Surrogate-model predictions

| Formula | Symmetry | Case | Method | Remark | Result |
|---|---|---|---|---|---|
| alpha-Al2O3 | R-3c | O in place of one Al atom next to a C_i interstitial | ML-estimated HSE06 | - | charge-conserving binding energy for O_Al(+1) + C_i(+3) → O_Al–C_i(+4) 2.38 eV |
| bixbyite In2O3 | Ia-3 | 1NN complex of a single Cd atom replacing In with Al at a site normally held by In | estimated HSE06 | - | binding energy (positive if they attract) (Al_In(0) + Cd_In(-1) → Al_In–Cd_In(-1)) 0.06 eV |
| zinc-blende GaAs | - | complex of Mo on the Ga sublattice and the C-on-As substitution at nearest-neighbour separation | estimated HSE06 | - | binding energy for all-neutral constituents 1.21 eV |
| wurtzite ZnO | - | Al on Zn's site next to interstitial Cu | ML-predicted HSE06 | shallow levels aren't counted | transition level for +3/+2 relative to the VBM 0.34 eV |
| hafnon, HfSiO4 | - | Be replacing a Hf atom next to N substituting for O | estimated HSE06 | - | binding energy for E_F pinned at the valence band's top 3.19 eV |
| fluorite CaF2 | - | Ge on interstitial sites carrying total charge +4 | ML-estimated r2SCAN | - | activation energy for migration 2.5 eV |
| WS2 | P63/mmc | interstitial Bi atom in the +3 charge state, bulk 2H | ML-predicted r2SCAN | - | rate-limiting migration barrier 1.56 eV |
| MoS2 | P63/mmc | Br_int in charge state +3, bulk 2H | ML-estimated r2SCAN | - | kinetic barrier to long-range diffusion 1.02 eV |